# Values estimated by a neural network for possibly hypothetical materials (not first-principles results)

Ba4Ti3Ta2O15 (space group Imm2, #44) by ML-r2SCAN → electron band mass 1.2 m_e